Calculated results with some random noise added

{"formula": "4H-SiC", "sg": "P63mc", "case": "B_C-Mg_Si pair", "xc": "approximate HSE06", "remark": "B_C–Mg_Si can rearrange into a lower defect", "energy lowering upon pairing, B_C(-1) + Mg_Si(-1) → B_C–Mg_Si(-2) [eV]": -0.12}
{"formula": "monoclinic HfO2", "case": "nearest-neighbor pair of Sr on the Hf site and substitutional Sn on the Hf sublattice", "xc": "approximate HSE06", "remark": "the host may rearrange around Sn_Hf–Sr_Hf(0); the host may rearrange around Sr_Hf(0)", "pair binding energy at total charge 0 [eV]": 0.27}
{"formula": "beta-Ga2O3", "sg": "C2/m", "case": "Ge_Ga substitutional defect and one Ge atom in place of a host Ga atom on neighbouring sites", "xc": "approximate HSE06", "binding energy (positive if they attract) (Fermi level at the host's own trapped hole's level) [eV]": -0.57}
{"formula": "wurtzite GaN", "sg": "P63mc", "case": "nearest-neighbour configuration of a single Si atom replacing Ga and the F_i defect", "xc": "approximate HSE06", "remark": "Si_Ga–F_i(+2) can rearrange into a lower defect", "ε(+2/0) referenced to the valence band edge [eV]": 0.54}
{"formula": "baddeleyite (ZrO2)", "case": "Si at a site normally held by Zr in the first coordination shell of Ge on the Zr sublattice", "xc": "approximate HSE06", "+1/0 transition level relative to the CBM (downward) [eV]": 4.08}
{"formula": "α-Al2O3", "case": "Zr occupying one Al site as a nearest neighbour of a single La atom replacing Al", "xc": "approximate HSE06", "energy lowering upon pairing, La_Al(0) + Zr_Al(+1) → La_Al–Zr_Al(+1) [eV]": 0.34}
{"formula": "wurtzite AlN", "case": "1NN complex of Ga occupying one Al site with one S atom in place of a host N atom", "xc": "approximate HSE06", "distance of the 0/-1 level below the conduction band [eV]": 0.08}
{"formula": "diamond cubic Si", "sg": "Fd-3m", "case": "complex of a Pt atom occupying a Si site and a F_i interstitial", "xc": "approximate HSE06", "remark": "at or just beyond a band edge in HSE06", "position of the -1/-2 level above the VBM [eV]": 1.01}